Estimated by a model fitted to DFT

When Pm-3m SmRh(110) on P4/mbm Hf3Ge2(100) is calculated with surrogate r²SCAN+rVV10, the interfacial work of separation is 3.08 J/m2.